| compound | space group | case | method | result |
|---|---|---|---|---|
| barium lutetium sulfide Ba₃Lu₂S₆ | No. 167 | (112̄0) surface, from the bulk band edges | ML-r2SCAN | ionization energy 4.15 eV |
| InPS₂Zn₂ | No. 29 | - | ML-r2SCAN+rVV10 | incompressibility 75 GPa |